These calculated values have been blurred a little, so none is exact

Compound & Symmetry & System & Method & Result \\
\hline
α-quartz SiO2 & P3221 & C on Si's site next to Ge on Si's site & approximate HSE06 & E$_{bind}$ for C$_{Si}^{×}$ + Ge$_{Si}^{×}$ → (C$_{Si}$–Ge$_{Si}$)$^{×}$ (positive = bound) -0.15 eV \\
α-gallium nitride & - & Mn$_{Ga}$-Ca$_{Ga}$ complex & approximate HSE06 & E$_{bind}$ for Ca$_{Ga}$′ + Mn$_{Ga}^{•}$ → (Ca$_{Ga}$–Mn$_{Ga}$)$^{×}$ (positive = bound) 0.96 eV \\